A fitted model's guesses for materials that may not exist (not first-principles results)

With ML-HSE06, we obtain for amorphous Ta–Si–Mg–O (16.5 at.% Ta, 13.1 at.% Si, 1.6 at.% Mg and 68.9 at.% O) (remark: a learned potential made the glass) an estimated band gap including tail states of 4.91 eV.